Calculated results with some random noise added

tetragonal SrTiO3, La on Sr's site next to Na on Sr's site by approximate HSE06 (remark: sensitive to the host's soft mode; the perfect host can distort, which the reference lacks) => fixed-charge binding energy (q = 0) -0.32 eV
zinc-blende InP in F-43m, C on P's site next to Mg on In's site by approximate HSE06 => binding energy associated with C_P(-1) + Mg_In(-1) → C_P–Mg_In(-2) -0.42 eV
GeO2 in P3121, vanadium migration by the interstitial mechanism, α-quartz, charge +2, unpaired electrons: 3 by approximate r²SCAN => migration barrier (along [0 0 1]) 0.38 eV
alpha-Al2O3 in R-3c, H interstitial as a nearest neighbour of the O monovacancy by approximate HSE06 => association energy for v_O(+2) + H_i(+1) → v_O–H_i(+3) 0 eV
wurtzite GaN, substitutional B on the Ga sublattice paired with Ca replacing a Ga atom by approximate HSE06 => fixed-charge binding energy for B_Ga(0) + Ca_Ga(0) → B_Ga–Ca_Ga(0) 1.43 eV
monoclinic HfO2 in P21/c, Mg on Hf's site next to a vacancy of O by approximate HSE06 (remark: the host may rearrange around Mg_Hf–v_O(+2)) => thermodynamic charge transition level (+2/0) from the valence band 0.83 eV
InGaZnO4 in P2/m, Hf_In-V_O complex, an ordered alloy by approximate HSE06 => energy gain upon Hf_In(+1) + v_O(+2) → Hf_In–v_O(+3) -0.65 eV
Mo, C interstitial, bcc by approximate r2SCAN => long-range migration barrier (in all three dimensions) 1.63 eV